Machine-learning estimates, not calculations

Calculations on a fluorine interstitial paired with a lanthanum substitutional on hafnium in monoclinic hafnium dioxide with ML-predicted HSE06 hybrid DFT (remark: shallow levels aren't counted) yield a charge-state transition level (+/0) under the CBM of 5.28 eV.